# Predictions of a model fitted to DFT for known or invented materials

| Crystal | Symmetry | Theory | Shear modulus [GPa] |
|---|---|---|---|
| tetragonal BaSn₂Te₄ | I422 | ML-r2SCAN+rVV10 | 10.5 |
| Sr7ScTa8Te8O48 | C2 | ML-r2SCAN | 45.5 |
| orthorhombic La₂YSi₂Ge₂Au | Pmma | ML-r2SCAN | 46.5 |
| tetragonal Mg₁₆Fe₁₅SnGe₁₆ | I4̄2m | ML-r2SCAN | 41.9 |
| La3Pd2Cu3 | P-62m | ML-r2SCAN | 19.6 |
| Cs2NaMn2O22 | P4mm | ML-r2SCAN | 8.9 |
| cubic IrPdGa₂ | Fm3̄m | ML-r2SCAN+rVV10 | 28.4 |
| hexagonal Ca₄MgZn₄In | P6₃mc | ML-r2SCAN | 24.9 |
| tetragonal Sc₃CoIn₃B₂ | I4mm | ML-r2SCAN | 66 |
| monoclinic KNa₂TlCdOsF₁₁ | C2 | ML-r2SCAN | 12.7 |
| tetragonal PtSc₂S₄ | P4/ncc | ML-r2SCAN+rVV10 | 29.8 |
| tetragonal CaCrCoP₂ | I4̄m2 | ML-r2SCAN | 55 |